Estimates, from a fitted model

# ML-estimated Debye temperature [kelvin]; ML-estimated melting temperature [kelvin]; ML-estimated room-temperature thermal conductivity [W m⁻¹ K⁻¹]; ML-estimated enthalpy of formation from the elements [eV/atom]
NaNbRe$_3$H$_6$O$_4$ = 385, 1100, 10, -0.98
Bi$_2$Te$_{2.16}$Se$_{0.84}$ = 166, 880, 1.0, -0.19
copper(I) fluoride (CuF) = 233, 870, 2.3, -1.20
Er10Ga3BIrW = 239, 1500, 1.0, -0.51
Cs$_3$Ag$_2$Cl$_5$ = 130, 650, 0.35, -1.65
Sm$_2$Ni$_2$Ge = 259, 1400, 11, -0.64
ScBrZn = 267, 1300, 5.0, -1.13
RhSeBr$_4$Cl$_3$ = 139, 460, 0.8, -0.48
LuAgPt$_4$ = 245, 2000, 18, -0.61
CaBiSeO = 203, 1300, 3.4, -1.72
TaReO$_4$ = 458, 1900, 6.3, -2.33
Mn3Fe12B18As5 = 629, 1700, 13, -0.32
HoAuP = 255, 1800, 2.3, -1.05
CdCr2As2 = 256, 1300, 10, -0.20
Te$_4$C = 151, 670, 1.5, 0.32
Si$_{2.94}$Ce$_{0.06}$N$_4$ = 929, 2300, 36, -1.24
Mn$_{0.4}$O$_{0.6}$Si = 558, 1400, 6.3, -1.15
TaPd$_2$P$_2$ = 267, 1500, 10, -0.64
thulium trihydride (TmH$_3$) = 426, 1400, 7.2, -0.63
Mn$_{2.12}$Zn$_{0.03}$Ir$_5$B$_2$ = 295, 1800, 11, -0.34
LaRu$_4$Te$_{12}$ = 243, 1500, 2.0, -0.50
Y$_{0.4}$Ho$_{0.6}$H$_2$ [Fm-3m] = 422, 1600, 38, -0.76
V$_{0.087}$Ir$_{0.493}$Rh$_{0.36}$Se$_2$ = 248, 1400, 2.9, -0.47
Ta0.03Hf0.97 = 232, 2300, 22, -0.05